Machine-learning estimates, not calculations

estimated r2SCAN+rVV10 gives tetragonal AcOCl(001) on a cubic GaSb(100) substrate an ideal work of separation (W_sep) of 0.53 J/m2.

estimated r2SCAN+rVV10 gives P3121 IrGe4(10-11) on Pnnm CuSe2(101) an ideal work of separation (W_sep) of 0.96 J/m2.